Predictions of a model fitted to DFT (not simulated directly):

Task: estimate the ML-r2SCAN result for BaAuGa2Sn (space group P-3m1, #164).
Answer: free-carrier plasma frequency 4.39 eV

Q: What does ML-r2SCAN give for Zr5MoMg6 (space group Immm, #71)?
A: The free-carrier plasma frequency is 2.31 eV.

Task: estimate the ML-r2SCAN result for Sr4Fe11Si2IrRh7 (space group I4/mmm, #139).
Answer: free-carrier plasma frequency 2.51 eV

Q: What does ML-r2SCAN give for SnNiHfS3 (space group P21/m)?
A: The free-carrier plasma frequency is 0.62 eV.

Task: estimate the ML-r2SCAN result for Mg4ZrI15 (space group P4/mmm, #123).
Answer: free-carrier plasma frequency 1.51 eV

Task: estimate the ML-r2SCAN result for Sr4Mg5V8Ge2As6Ir3 (space group I4/mmm, #139).
Answer: free-carrier plasma frequency 2.09 eV

Q: What does ML-r2SCAN give for VNi4Se3 (space group I4/mmm, #139)?
A: The free-carrier plasma frequency is 2.62 eV.

Task: estimate the ML-r2SCAN+rVV10 result for PuVTe4 (space group C2/m, #12).
Answer: free-carrier plasma frequency 2.22 eV

Task: estimate the ML-r2SCAN+U result for AlTi3O8 (space group P2/m, #10).
Answer: free-carrier plasma frequency 1.33 eV

Task: estimate the ML-r2SCAN result for La10Al2In2Pd3 (space group I4/mmm, #139).
Answer: free-carrier plasma frequency 1.94 eV

Task: estimate the ML-r2SCAN result for HfMn2Au (space group P4/mmm, #123).
Answer: free-carrier plasma frequency 4.08 eV

Q: What does ML-r2SCAN give for Ti2PtN (space group R3m, #160)?
A: The free-carrier plasma frequency is 3.89 eV.

Task: estimate the ML-r2SCAN, from the Fermi surface result for Sc6ZnGa5AsPd3 (space group Fm-3m, #225).
Answer: directionally averaged Drude plasma energy 2.25 eV

Task: estimate the ML-r2SCAN+rVV10 result for Cs3P2 (space group C2/c, #15).
Answer: free-carrier plasma frequency 0.83 eV

Task: estimate the ML-r2SCAN result for Zn4ThRh5 (space group P4/mmm).
Answer: free-carrier plasma frequency 4.52 eV

Task: estimate the ML-r2SCAN result for ZrBe5 (space group P6/mmm, #191).
Answer: free-carrier plasma frequency 4.03 eV

Task: estimate the ML-r2SCAN result for Fe2CoB2 (space group P4/mbm, #127).
Answer: free-carrier plasma frequency 4.32 eV

Q: What does ML-r2SCAN give for Mn2NiPd (space group P6_3/mcm, #193)?
A: The free-carrier plasma frequency is 3.39 eV.

Task: estimate the ML-r2SCAN result for Ba21Sr2LaGa21Ag9 (space group C2/m).
Answer: free-carrier plasma frequency 1.53 eV

Q: What does ML-r2SCAN give for Ni2Au3Cd3 (space group P-62m, #189)?
A: The free-carrier plasma frequency is 5.51 eV.

Task: estimate the ML-r2SCAN result for Hf2Zr2Pd2In5 (space group P2/m, #10).
Answer: free-carrier plasma frequency 3.13 eV

Q: What does ML-r2SCAN give for YIr2Al3 (space group P6/mmm)?
A: The free-carrier plasma frequency is 4.67 eV.

Q: What does ML-r2SCAN give for YHfFe3Ir (space group R3m)?
A: The free-carrier plasma frequency is 2.99 eV.

Q: What does ML-r2SCAN give for Sr2CuAtO6 (space group C2/m)?
A: The free-carrier plasma frequency is 1.16 eV.